Neural-network predictions for known or invented materials (not first-principles results)

formula & case & method & tunnelling contribution as a percentage of thermal conductivity \\
\hline
orthorhombic W₃Fe₂O₁₂ & at 300 K & ML-r2SCAN+U & 26.1 \\